Estimates from a network trained on simulations (not first-principles results)

Calculations on MgSVO4 in No. 74 with ML-r2SCAN+U shifted to the HSE06 gap yield an estimated energy difference ΔE (absorption onset minus band gap) of 0.199 eV. With ML-r²SCAN, we obtain for MgTiCl6 in R-3 a bulk modulus of 20 GPa.